# Values estimated by a neural network for possibly hypothetical materials (not calculations)

When the (111) surface of SmCa2Sn (Fm-3m) is calculated with ML-DFT-r2SCAN, the work function is 2.72 eV. We ran ML-DFT-r2SCAN on K2N7S12 (C2/m) and found that its formation energy is 0.02 eV per atom. When Be7InSe7S15 (Ibca) is calculated with ML-DFT-HSE06, the estimated band gap is 0.05 eV. We ran ML-DFT-r2SCAN on the (11-2) surface of BaPd3Ag9 (C2/m) and found that its surface energy is 0.94 J/m².